Mg2Ga2Se4Te [P1] by an ML model of an optimally tuned hybrid with spin-orbit coupling → estimated band gap 2.7 eV
RuN4 [R3m] by ML-HSE06+D3 → estimated band gap 1.1 eV
AgRhCdBr6 [P-31c, no. 163] by ML-hybrid DFT (HSE06) → estimated band gap 2.4 eV
NbFeB2O2 [P2/m] by ML-hybrid DFT (HSE06) → estimated band gap 0.0 eV
C13H9FN2O4 [P21, no. 4] by ML-hybrid DFT (HSE06) → estimated band gap 3.4 eV
CsCuScS3 [Cmcm, no. 63] by ML-hybrid DFT (HSE06) → estimated band gap 0.0 eV
Tl2CaBe2F8 [R-3m, no. 166] by ML-hybrid DFT (HSE06) → estimated band gap 6.2 eV
Hf3Mg2Zn2Au4O16 [P-1, no. 2] by ML-hybrid DFT (HSE06) → estimated band gap 3.1 eV
Cu3Sc2AlO6 [C2/m, no. 12] by ML-hybrid DFT (HSE06) → estimated band gap 3.6 eV
CaZn4Se4S [I-4, no. 82] by ML-hybrid DFT (HSE06) → estimated band gap 2.7 eV
Y3Ag3TiS8 [R-3m, no. 166] by ML-GW (G0W0@HSE06) → estimated band gap 2.2 eV
CaBi2O4 [P1, no. 1] by an ML model of an optimally tuned hybrid → estimated band gap 3.5 eV
Mn2Ga4Te8As3Se4 [P-1, no. 2] by ML-HSE06+D3 → estimated band gap 1.3 eV
GaAlTe3 [Cc, no. 9] by ML-hybrid DFT (HSE06) → estimated band gap 1.5 eV
LiBe2AlO4 [R-3m] by ML-hybrid DFT (HSE06) → estimated band gap 8.4 eV
Ca3ZnSi2 [P21/c, no. 14] by ML-hybrid DFT (HSE06) → estimated band gap 0.5 eV
RbNaS2O7 [P-1, no. 2] by ML-hybrid DFT (HSE06) → estimated band gap 7.4 eV
Al5O3N3 [Ama2] by ML-hybrid DFT (HSE06) → estimated band gap 4.8 eV
PrCd3P3 [P63/mmc, no. 194] by ML-hybrid DFT (HSE06) (remark: 4f levels left out) → estimated band gap 1.1 eV
CaLa2Ge2As2Rh2 [P-4m2, no. 115] by ML-hybrid DFT (HSE06) → estimated band gap 0.0 eV
NiZr7Te14 [Amm2] by ML-hybrid DFT (HSE06) → estimated band gap 0.0 eV
Rb2Li3Si5Ag5S15 [P4212, no. 90] by ML-hybrid DFT (HSE06) → estimated band gap 3.2 eV
Ba4NiCN4 [I41/amd, no. 141] by ML-hybrid DFT (HSE06) → estimated band gap 1.1 eV
Li3MgCl5 [I4/mcm, no. 140] by ML-hybrid DFT (HSE06) → estimated band gap 6.6 eV
AgTiNbO5 [I4/mmm] by ML-G0W0 with spin-orbit coupling → estimated band gap 3.1 eV
RaGa(BO3)F2 [P63/m] by ML-hybrid DFT (HSE06) → estimated band gap 7.0 eV
Sr2PdSi2 [P4/mbm, no. 127] by ML-hybrid DFT (HSE06) → estimated band gap 0.0 eV
Ca2SiS4 [P21/m, no. 11] by ML-hybrid DFT (HSE06) → estimated band gap 3.7 eV
Li3AlN2 [Ibam] by ML-hybrid DFT (HSE06) → estimated band gap 4.3 eV
Lu2InS4 [Fd-3m, no. 227] by ML-hybrid DFT (HSE06) → estimated band gap 0.0 eV
Al3S4(SH) [P1, no. 1] by ML-DD-r²SCANH → estimated band gap 4.9 eV
Al2Si2N5H [P21, no. 4] by ML-hybrid DFT (HSE06) → estimated band gap 5.8 eV